Estimated by a model fitted to DFT

Within surrogate r2SCAN+rVV10, YbSi2(10-11) with a NiB(010) overlayer is found to have a work of separation of 2.1 J/m².
Within surrogate r2SCAN+rVV10, TmAu(111) with a hexagonal NbN(10-10) overlayer is found to have a work of separation of 2.49 J/m².
TiS3(10-1) with a ZnAl2O4(111) overlayer was studied in surrogate r2SCAN+rVV10, where its work of separation equals 1.15 J/m².
Within surrogate r2SCAN+rVV10, Ba2MgWO6(110) with a Ca(100) overlayer (remark: this method failed a lab check: work of separation) is found to have a work of separation of 1.58 J/m².
Within surrogate r2SCAN+rVV10, P6222 TaGe2(10-11) on Pm-3m LuMg(100) is found to have a work of separation of 3.46 J/m².
Within surrogate r2SCAN+rVV10, InP(110) with a CuAu3(110) overlayer (remark: this method failed a lab check: work of separation) is found to have a work of separation of 1.86 J/m².
Fm-3m ZrN(100) on I4/mmm TiGa3(112) was studied in surrogate r2SCAN+rVV10, where its work of separation equals 1.83 J/m².
hexagonal CdSe(0001)A with a Hf(0001) overlayer was studied in surrogate r2SCAN+rVV10 (remark: this method failed a lab check: work of separation), where its work of separation equals 2.56 J/m².